film of LaOF(001) (P4/nmm) on TiS$_3$(001) (P2$_1$/m)
functional: ML-r2SCAN+rVV10
remark: this method failed a lab check
interfacial work of separation: 0.4 J/m²

film of Ti$_8$Se$_3$(001) (C2/m) on Ir$_2$Si(100) (Pnma)
functional: ML-r2SCAN+rVV10
remark: this method failed a lab check
interfacial work of separation: 4.9 J/m²